Values estimated by a neural network for known or invented materials:

[ML-r²SCAN+rVV10 with HSE06 band edges] film of Sn (100) on C (001) (diamond structure): Schottky barrier Φn = 4.43 eV